Estimates, from a fitted model

compound | ML-estimated highest optical phonon frequency [cm⁻¹]
BiSb5O12 = 810
Cs9Rb2Bi6H3Se13 = 710
KLi0.25Cs0.75CuSn4O10 = 810
Mg2As1.01P0.99O7 = 1200
Bi1.62Sb0.38Te3 = 140
Cl3In2Mn4 = 280
IrN6 = 2100
Cr4Mg3Rb2F20 = 650
Ga6Ag4Cd3K2Se15 = 280
PbBaF4 = 340
YbFe4Sn12 = 220
PdNaN2 = 1000
AlTe = 410
Ca0.2Ba1.8MnIrO6 = 710
K3Au2I9 = 190
Mg4AlN3O = 800